# A fitted model's guesses for materials that may not exist (not calculations)

ML-r2SCAN+rVV10 with HSE06 band edges run on ZnGa2Te4 (I-4), Pt on Zn's site (remark: further charges may be stable) finished: transition level above valence band (+1/0) = 0.20 eV